Neural-network predictions for materials that may not exist (not first-principles results):

Within ML-r²SCAN, Sr6TiO8 (Fm-3m) is found to have a bandgap pressure coefficient α_P of 9 meV/GPa.

V2O5(001) covered by TiN(001) was studied in ML-r2SCAN+rVV10, where its interfacial separation equals 1.84 Å.